Estimates from a network trained on simulations

Compound	Functional	Remark	Young's modulus [GPa]
amorphous Bi48Ti33La19 oxide	ML-r2SCAN+rVV10	a learned potential made the glass	66
amorphous Si44B30Al26 oxynitride with 41% N	ML-r2SCAN+rVV10	a learned potential made the glass	128